Estimates for ideal, clean interfaces

| Compound | Theory | Remark | W_sep [J/m^2] |
|---|---|---|---|
| Pm-3m TiRe(111) on a Pm-3m HoMg(100) substrate | estimated r²SCAN+rVV10 | - | 3.62 |
| Fm-3m CoSi2(110) on a P21/c Pd7Se2(100) substrate | estimated r²SCAN+rVV10 | - | 3.13 |
| AgMg(110) on NaTaO3(010) (orthorhombic perovskite structure) | estimated r²SCAN+rVV10 | this method failed a lab check: a work of adhesion's change between two substrates | 0.73 |
| Pb(111)/ZrO2(111) (baddeleyite type) | estimated r²SCAN+rVV10 | this method failed a lab check: a work of adhesion's change between two substrates | 0.43 |
| P4/nmm LaSF(101) on a Fm-3m GeTe(100) substrate | estimated r²SCAN+rVV10 | - | 0.99 |
| Pnma Ru2Si(010) on a F-43m TaRuSb(110) substrate | estimated r²SCAN+rVV10 | this method failed a lab check: work of separation | 4.22 |
| P4/nmm CaHBr(001) on an I4/mmm Sr3Ti2O7(001) substrate | estimated r²SCAN+rVV10 | - | 0.38 |
| R-3m Ti5Al2C3(0001) on a Fd-3m YPt2(110) substrate | estimated r²SCAN+rVV10 | - | 4.26 |
| R-3m Bi3Se4(0001) on an Im-3m W(110) substrate | estimated r²SCAN+rVV10 | - | 2.21 |
| P63/mmc V2AlC(0001) on Fm-3m AgCl(110) | estimated r²SCAN+rVV10 | this method failed a lab check: work of separation | 2.54 |
| Immm V3B4(001) on an I4/m Ta4N5(001) substrate | estimated r²SCAN+rVV10 | - | 5.89 |
| Fm-3m PbTe(111) on a R-3 In6WO12(0001) substrate | estimated r²SCAN+rVV10 | - | 0.46 |